Estimates from a network trained on simulations for possibly hypothetical materials.

Calculations on F12MnPd5 [C2/m, monoclinic] with ML-r2SCAN+U yield an effective mass of holes of 5 mₑ.
Calculations on Ti5Sn3 deposited on ZnS(001) with ML-r2SCAN with HSE06 band edges (remark: this method failed a lab check) yield an Ec − EF at the interface of 1.0 eV.
With ML-DFT (r2SCAN), we obtain for Y3Au2 deposited on AlN(000-1) an interface energy per unit area of 1.2 J/m².
Calculations on glassy Al0.71Zr0.19La0.1Ox with ML-r2SCAN+rVV10 (remark: a learned potential made the glass) yield a mass density ρm of 4.1 g/cm^3.
With ML-DFT (r2SCAN), we obtain for SrMgCu3Ag2 [R-3m] a formation energy of -0.1 eV atom⁻¹.
Calculations on the Pd impurity in Al at T = 900 K with ML-DFT (r2SCAN) yield a grain boundary segregation free energy of -0.4 eV.
With ML-r2SCAN with HSE06's shift, we obtain for amorphous Hf96Zr4 oxide (remark: a learned potential made the glass; this method failed a lab check) a predicted Tauc optical gap of 5.4 eV.
With ML-DFT (r2SCAN), we obtain for Ni and Al on each other's sites in Ni8AlSi2 [Immm] (charge: 0) a close anti-site pair energy of 0.7 eV.
Calculations on Ir2WO7 [P21/c] with ML-r2SCAN+rVV10 yield a predicted band gap of 0.0 eV.
With ML-DFT (r2SCAN), we obtain for glassy Y0.46Si0.32Al0.22Ox (remark: a learned potential made the glass) a formation energy E_f of -3.4 eV atom⁻¹.
Calculations on O5SeTi [C2/c, monoclinic] with ML-DFT (r2SCAN) yield a shear modulus μ of 44 GPa.
Calculations on an As_{Cs} center in As2CsPa [P63/mmc, hexagonal] (defect formation energy minimized over growth conditions) with ML-r2SCAN+rVV10 with HSE06 band edges (remark: further charges may be stable) yield a ΔHf (EF = E_VBM + Eg/2) of 1.7 eV.
Calculations on glassy silicon hafnium aluminum oxynitride (Si0.43Hf0.4Al0.17O0.766N0.766) with ML-r2SCAN+rVV10 (remark: a learned potential made the glass) yield a ΔEf of -2.3 eV atom⁻¹.
With ML-r2SCAN+rVV10, we obtain for Fm-3m Au(111) on P6222 NbSi2(0001) (remark: this method failed a lab check) a separation work of 2.7 J/m².
Calculations on the Hf(0001)–TiAl-terminated antiperovskite-type Ti3AlC(001) interface with ML-r2SCAN+rVV10 (remark: this method failed a lab check) yield an ideal work of separation (W_sep) of 3.3 J/m².
Calculations on Al3Sc2Sr4 [Cmce, orthorhombic] with ML-DFT (r2SCAN) yield an unscreened plasma frequency of 1.6 eV.
With ML-r2SCAN+rVV10, we obtain for monolayer ZrNCl on ZrSiSe a work of separation without relaxation of 0.2 J/m².
With ML-r2SCAN with HSE06 band edges, we obtain for a v_{O} center in manganese orthosilicate [Cmc21, orthorhombic] (remark: further charges may be stable) a (1+/0) CTL above the VBM of 1.8 eV.
Calculations on C2Mn2Zr [R-3m, rhombohedral] with ML-DFT (r2SCAN) yield a formation energy of -0.3 eV atom⁻¹.
Calculations on Cs3SbSe4 [Pnma, orthorhombic] with ML-r2SCAN+rVV10 yield a r2SCAN-BTE orientationally averaged lattice thermal conductivity at 300 K in the isotopically pure limit of 0.26 W/(m·K).
Calculations on Ag2Br14Ga2PuV [P-1, triclinic] with ML-r2SCAN+U+rVV10 yield an effective mass of holes of 13 mₑ.
With ML-DFT (r2SCAN), we obtain for AlCaGaP4Sr2 [P21, monoclinic] a conduction-band effective mass of 0.4 mₑ.
Calculations on O6SiSn2 [P42/mnm, tetragonal] with ML-r2SCAN+rVV10 and HSE06 yield a high-frequency dielectric constant of 3.7.
With ML-r2SCAN+rVV10, we obtain for C12H13NOPo [P21] a conduction-band effective mass of 4 mₑ.